Values estimated by a neural network for real and hypothetical materials.

SrTiO3 [Pm-3m, #221], gallium interstitial by an ML model of the study of a defect (r2SCAN, against HSE06's band edges) (remark: further charges may be stable) => ΔEf of the defect at midgap under optimal growth conditions for its formation 1.34 eV